According to ML-r2SCAN, PdInF5 (C2221) has a mh of 8 m0.

At the ML-r2SCAN level, RaSi2S5 (Fd-3m) shows a mh of 2.2 m0.